Machine-learning estimates, not calculations

We ran ML-predicted r2SCAN+rVV10 on Im-3m Mo(100) on I4/mcm CuAl2(211) and found that its interfacial work of separation is 4.15 J/m^2.
We ran ML-predicted r2SCAN+rVV10 on the Ce(001)–KBr(110) interface (remark: this method failed a lab check: a work of adhesion's change between two substrates) and found that its interfacial work of separation is 0.46 J/m^2.
We ran ML-predicted r2SCAN+rVV10 on a film of tetragonal Ti5Te4(110) on tetragonal CuBSe2(110) (remark: this method failed a lab check: work of separation) and found that its interfacial work of separation is 0.33 J/m^2.
When P4/nmm PaAs2(001) on P63/mmc MoS2(0001) is calculated with ML-predicted r2SCAN+rVV10 (remark: this method failed a lab check: work of separation), the interfacial work of separation is 0.46 J/m^2.